crystal; functional; dens. [g cm⁻³]
a-Si0.08Sb0.31Te0.37Se0.24; an ML model of a learned potential; 5.18